Estimates for ideal, clean interfaces

## hexagonal Hf5Si3(10-10)/cubic GaN(110)
ML-predicted r2SCAN+rVV10 results
remark: this method failed a lab check: work of separation
interfacial work of separation: 3.61 J/m^2

## 6H SiC(0001)B/hexagonal LiO(0001)
ML-predicted r2SCAN+rVV10 results
interfacial work of separation: 4.86 J/m^2

## monoclinic Ni3Sn4(100)/antifluorite Rh2P(110)
ML-predicted r2SCAN+rVV10 results
interfacial work of separation: 2.74 J/m^2

## TiN(001) deposited on matlockite-type LaOBr(001)
ML-predicted r2SCAN+rVV10 results
remark: this method failed a lab check: a work of adhesion's change between two substrates
interfacial work of separation: 0.43 J/m^2

## rhombohedral NaRhO2(0001)/cubic SrF2(111)
ML-predicted r2SCAN+rVV10 results
interfacial work of separation: 0.39 J/m^2

## tetragonal Nb4O5(101)/trigonal HfTe2(0001)
ML-predicted r2SCAN+rVV10 results
interfacial work of separation: 1.09 J/m^2

## Pnma HfSi(210) on I-42m Cu2ZnGeS4(001)
ML-predicted r2SCAN+rVV10 results
remark: this method failed a lab check: work of separation
interfacial work of separation: 1.47 J/m^2

## Pnma HfSi(001) on P-3m1 La2O3(01-11)
ML-predicted r2SCAN+rVV10 results
remark: this method failed a lab check: work of separation
interfacial work of separation: 1.81 J/m^2

## Ag(111) deposited on molybdenum disilicide-type WSi2(110)
ML-predicted r2SCAN+rVV10 results
remark: this method has passed no lab check, and failed one on pairs that react
interfacial work of separation: 2.28 J/m^2

## cubic La(110)/half-Heusler ZrCoBi(110)
ML-predicted r2SCAN+rVV10 results
remark: this method failed a lab check: work of separation
interfacial work of separation: 2.26 J/m^2

## Fm-3m Li2O(111) on C2/c Ba2ZnO3(010)
ML-predicted r2SCAN+rVV10 results
interfacial work of separation: 0.53 J/m^2

## orthorhombic MgGeN2(010)/orthorhombic TiP2S6(100)
ML-predicted r2SCAN+rVV10 results
interfacial work of separation: 0.43 J/m^2

## orthorhombic Cr3C2(001)/rhombohedral NaTmS2(10-14)
ML-predicted r2SCAN+rVV10 results
remark: this method failed a lab check: work of separation
interfacial work of separation: 1.8 J/m^2

## tetragonal ScVO4(100)/cubic RuSi(110)
ML-predicted r2SCAN+rVV10 results
interfacial work of separation: 0.85 J/m^2

## trigonal TiS2(0001)/rhombohedral KLaTe2(0001)
ML-predicted r2SCAN+rVV10 results
interfacial work of separation: 0.34 J/m^2

## tetragonal Ti5Se4(100)/face-centered cubic Pd(111)
ML-predicted r2SCAN+rVV10 results
interfacial work of separation: 2.34 J/m^2